Values estimated by a neural network for real and hypothetical materials.

monoclinic BKO$_{6}$PtSr$_{3}$ (001) (space group C2) (from the bulk band edges) was studied in ML-DFT-HSE06, where its ionization potential equals 2.74 eV.
trigonal CsAlMo$_{2}$O$_{8}$ (cesium aluminum molybdate) (space group P$\bar{3}$m1) was studied in ML-DFT-r2SCAN, where its hole eff. mass equals 3.00 m_e.
VSn$_{2}$ on top of GaSb(110) was studied in ML-r2SCAN with HSE06 band edges (remark: this method failed a lab check), where its Φ$_{Bn}$ equals 0.50 eV.
Within ML-HSE06 on a learned potential's paths, Zn$_\text{i}$ migration in trigonal O$_{9}$Ta$_{2}$Zn$_{4}$ (space group P$\bar{3}$c1) (ion charge: 2, path: the easiest) is found to have an activation energy for migration of 1.17 eV.
Within ML-DFT-HSE06, rhombohedral ClOU (space group R$\bar{3}$m) is found to have an estimated band gap of 1.23 eV.
Within ML-DFT-r2SCAN, orthorhombic Ba$_{4}$Ni (space group Fmm2) is found to have an E$_{f}$ of 0.04 eV/atom.
Within ML-r2SCAN and r2SCAN+rVV10, rhombohedral Al$_{2}$S$_{2}$SrTe$_{2}$ (space group R$\bar{3}$m) is found to have an ion-clamped dielectric constant of 5.15.
Within ML-DFT-r2SCAN, a RuLu gate on a-ZrO$_{2}$ (remark: a learned potential made the glass) is found to have an unrelaxed interfacial separation energy per unit area of 3.96 J m-2.
hexagonal Ag$_{2}$Cl$_{5}$CsSe$_{8}$Zn$_{9}$ (space group P6$_{3}$/m) was studied in ML-r2SCAN+rVV10, where its hole eff. mass equals 1.28 m_e.
Within ML-DFT-r2SCAN, a-Si$_{32.8}$Ta$_{4.1}$O$_{37.9}$N$_{25.3}$ (remark: a learned potential made the glass) is found to have a ΔE$_{form}$ of -2.05 eV/atom.
amorphous germanium-silicon-tellurium-selenium (7 at.% Ge, 14 at.% Si, 74 at.% Te and 5 at.% Se) was studied in ML-r2SCAN+rVV10 (remark: a learned potential made the glass), where its tensile modulus equals 17.6 GPa.
Within ML-DFT-HSE06, orthorhombic Ca$_{2}$InLaO$_{5}$ (space group P2$_{1}$2$_{1}$2$_{1}$) is found to have an ion-clamped dielectric constant of 3.79.
orthorhombic BiNaO$_{5}$Si (space group Pnma) was studied in ML-DFT-r2SCAN, where its modulus of rigidity equals 50 GPa.
Within ML-r2SCAN with HSE06 band edges, a Fe atom occupying an Y lattice site in cubic Y$_{2}$O$_{3}$ (yttrium oxide) (space group Ia$\bar{3}$) (remark: further charges may be stable) is found to have a (0/+) defect level above the top of the valence band of 1.27 eV.
Within ML-DFT-HSE06, amorphous germanium-arsenic-selenium (4 at.% Ge, 31 at.% As and 65 at.% Se) (remark: a learned potential made the glass) is found to have an estimated band gap E$_{g}$ excluding band-tail states of 2.24 eV.
Within ML-DFT-PBEsol, triclinic CF$_{5}$NOS (space group P$\bar{1}$) is found to have an estimated band gap of 4.44 eV.